formula & functional & remark & work of separation per unit area [J/m2] \\
\hline
P4/nmm BaHCl(001) on C2/m MgV2O6(001) & ML-r2SCAN+rVV10 & this method failed a lab check & 0.40 \\
film of hexagonal Ru(0001) on cubic HfC(100) & ML-r2SCAN+rVV10 & this method failed a lab check & 3.58 \\
film of orthorhombic YF$_3$(010) on cubic Ge(111), fit 3 & ML-r2SCAN+rVV10 & this method failed a lab check & 0.40 \\
Fm-3m Al(110) on R-3m KErS2(0001) & ML-r2SCAN+rVV10 & this method failed a lab check & 0.25 \\
film of tetragonal MoO$_2$(101) on cubic Na$_2$Se(110) & ML-r2SCAN+rVV10 & this method failed a lab check & 0.82 \\
film of cubic AlSb(110) on cubic HfO$_2$(111) & ML-r2SCAN+rVV10 & this method failed a lab check & 0.66 \\
Im-3m Li(100) on Fm-3m CaSe(100) & ML-r2SCAN+rVV10 & this method failed a lab check & 0.53 \\
film of cubic Fe(110) on ferroelectric orthorhombic ZrO$_2$(100) & ML-r2SCAN+rVV10 & this method failed a lab check & 1.99 \\